{"formula": "PdGa5/Ga2AsP(001) Schottky contact", "xc": "ML-r2SCAN with HSE06 band edges", "remark": "this method failed a lab check", "electron barrier [eV]": 1.21}
{"formula": "TiCu/O-terminated diamond(100) Schottky contact", "xc": "ML-r2SCAN with HSE06 band edges", "remark": "this method failed a lab check", "electron barrier [eV]": 2.93}
{"formula": "ErAu/Si(100) Schottky contact", "xc": "ML-r2SCAN with HSE06 band edges", "remark": "this method failed a lab check; 4f levels left out", "electron barrier [eV]": 0.14}
{"formula": "LaIr5/F-terminated diamond(100) Schottky contact", "xc": "ML-r2SCAN with HSE06 band edges", "remark": "this method failed a lab check", "electron barrier [eV]": 0.69}